Surrogate-model predictions

When PtAl (110) [P213] on SrTl (110) [Pm-3m] is calculated with surrogate r²SCAN+rVV10, the W_sep is 2.19 J m-2.
We ran surrogate r²SCAN+rVV10 on Al2O3 (0001) [R-3c] on RuAl2 (001) [Fddd] and found that its W_sep is 1.65 J m-2.
When HfSi2 (001) [Cmcm] on NbGa3 (112) [I4/mmm] is calculated with surrogate r²SCAN+rVV10, the W_sep is 2.55 J m-2.
When BaF2 (110) [Fm-3m] on MnS (100) [Fm-3m] is calculated with surrogate r²SCAN+rVV10, the W_sep is 0.59 J m-2.
When NbB (010) [Cmcm] on ZnS (110) [F-43m] is calculated with surrogate r²SCAN+rVV10 (remark: this method failed a lab check: work of separation), the W_sep is 2.38 J m-2.
When ZrW2 (110) [Fd-3m] on Cu2SiSe3 (010) [Cc] is calculated with surrogate r²SCAN+rVV10 (remark: this method failed a lab check: work of separation), the W_sep is 3.57 J m-2.
We ran surrogate r²SCAN+rVV10 on P6/mmm La10Si8O3(10-10) on I4/mmm TaNi2(112) and found that its W_sep is 3.42 J m-2.
We ran surrogate r²SCAN+rVV10 on MgMoN2 (0001) [P63/mmc] on Si3N4 (10-10) [P63/m] and found that its W_sep is 3.38 J m-2.
When Zr (10-11) [P63/mmc] on SrS2 (001) [I4/mcm] is calculated with surrogate r²SCAN+rVV10 (remark: this method failed a lab check: work of separation), the W_sep is 3.49 J m-2.
When Im-3m W(111) on C2/c CaGa4O7(20-1) is calculated with surrogate r²SCAN+rVV10 (remark: this method failed a lab check: work of separation), the W_sep is 2.78 J m-2.
We ran surrogate r²SCAN+rVV10 on NiS (11-20) [R3m] on Nb21S8 (110) [I4/m] and found that its W_sep is 3.79 J m-2.
We ran surrogate r²SCAN+rVV10 on P4/nmm InBi(001) on Pnma GeS(001) (remark: this method failed a lab check: work of separation) and found that its W_sep is 0.3 J m-2.